hexagonal PtSn(10$\bar{1}$1) on top of cubic GaAs(111)A, fit 2; ML-r²SCAN+rVV10 with HSE06 band edges (remark: this method failed a lab check); hole barrier: 0.43 eV